Rough figures, taken from calculations and perturbed at random

approximate HSE06 run on HfO2 (Pca21), yttrium-for-hafnium substitution complexed with a zirconium-for-hafnium substitution finished: binding energy (positive if they attract) (Y_Hf(-1) + Zr_Hf(0) → Y_Hf–Zr_Hf(-1)) = -0.06 eV